Estimates for ideal, clean interfaces

Crystal  Theory  Remark  Work of separation [J m-2]
Fm-3m Ag(110) on C2/m TaSb2(001)  estimated r²SCAN+rVV10  -  2
cubic CoAl(100)/cubic GaSb(110) junction  estimated r²SCAN+rVV10  this method failed a lab check: work of separation  3.3
β′-TaRu(101)/CrB-type TaB(001) junction  estimated r²SCAN+rVV10  -  4.9
corundum-type Mg4Nb2O9(0001)/hexagonal Na3P(10-10) junction  estimated r²SCAN+rVV10  -  1.6
Fd-3m Gd2Sn2O7(110) on I4/mcm Ba3SiO5(112)  estimated r²SCAN+rVV10  -  0.9
orthorhombic LaRh(010)/hexagonal Mg(10-10) junction  estimated r²SCAN+rVV10  -  1.3
cubic Ta3Al2C(100)/fcc Ag(100) junction  estimated r²SCAN+rVV10  -  2.6
Fm-3m Rb2Te(110) on P21/c As2Se3(010)  estimated r²SCAN+rVV10  -  0.4
fcc Au(111)/orthorhombic Ni2Ge(101) junction  estimated r²SCAN+rVV10  -  2.4
P63/mcm Zr5Si3(10-10) on F-43m ScAuSn(110)  estimated r²SCAN+rVV10  this method failed a lab check: work of separation  3.1
monoclinic CoGe(100)/MAX-phase V2GaC(0001) junction  estimated r²SCAN+rVV10  -  4.5
TiN(001) deposited on corundum-type Al2O3(01−12)  estimated r²SCAN+rVV10  this method failed a lab check: a work of adhesion's change between two substrates  1.2
P-3m1 Ta2C(0001) on Pm-3m Sc3InN(111)  estimated r²SCAN+rVV10  -  4.5
tetragonal NbP(101)/tetragonal Ti5Si4(100) junction  estimated r²SCAN+rVV10  -  3.9
In(101) on LiTaO3(10−10) (lithium niobate structure)  estimated r²SCAN+rVV10  this method failed a lab check: a work of adhesion's change between two substrates  0.4
tetragonal Ir3Si(001)/cubic TiIr3(100) junction  estimated r²SCAN+rVV10  -  7.2